Machine-learning estimates, not calculations

When the IrSi(011)/LiH(100) interface is calculated with estimated r2SCAN+rVV10 (remark: this method failed a lab check: work of separation), the interfacial work of separation is 1.09 J m-2.

When the ScBO₃(101̄4)/CdAs₂(110) interface is calculated with estimated r2SCAN+rVV10, the interfacial work of separation is 0.49 J m-2.

We ran estimated r2SCAN+rVV10 on the Co₂MnSn(111)/NiS(112̄0) interface and found that its interfacial work of separation is 2.93 J m-2.

When the MgPd(110)/Y₂BiO₂(103) interface is calculated with estimated r2SCAN+rVV10, the interfacial work of separation is 1.46 J m-2.